Surrogate-model predictions

surrogate r²SCAN+rVV10 gives R-3m PtTe(0001) on R-3c Al2O3(01-12) (remark: this method failed a lab check: work of separation) a work of separation of 0.48 J m-2. surrogate r²SCAN+rVV10 gives the cubic MgRh₂O₄(100)/tetragonal Cu₂HgSiTe₄(001) interface a work of separation of 1.5 J m-2. surrogate r²SCAN+rVV10 predicts that the orthorhombic Cu₃Al(021)/trigonal SrZn₂P₂(0001) interface (remark: this method failed a lab check: work of separation) has a work of separation of 1.51 J m-2. surrogate r²SCAN+rVV10 gives the cubic KBr(100)/tetragonal HfSiO₄(110) interface a work of separation of 0.3 J m-2. surrogate r²SCAN+rVV10 predicts that Nb(110) on TaN(001) (rock salt structure) (remark: this method has passed no lab check, and failed one on pairs that react) has a work of separation of 3.28 J m-2. surrogate r²SCAN+rVV10 gives the hexagonal ZrB₂(10-11)/cubic LaPd₃(100) interface a work of separation of 3.76 J m-2. surrogate r²SCAN+rVV10 gives the orthorhombic Ti₆Ge₅(110)/cubic LaRu₂(111) interface a work of separation of 3.11 J m-2. surrogate r²SCAN+rVV10 predicts that the cubic SrZrO₃(100)/orthorhombic AgCuS(010) interface has a work of separation of 0.67 J m-2. surrogate r²SCAN+rVV10 predicts that P6/mmm LaCu2(10-10) on Pm-3m LaCd(110) has a work of separation of 2.31 J m-2. surrogate r²SCAN+rVV10 gives the tetragonal CoPt(001)/hexagonal NbGe₂(10-11) interface a work of separation of 3.87 J m-2. surrogate r²SCAN+rVV10 gives the cubic VN(100)/monoclinic Ni₅Ge₃(100) interface a work of separation of 2.45 J m-2. surrogate r²SCAN+rVV10 gives the hexagonal TaSi₂(0001)/rhombohedral Sr₃P₂O₈(0001) interface (remark: this method failed a lab check: work of separation) a work of separation of 0.78 J m-2.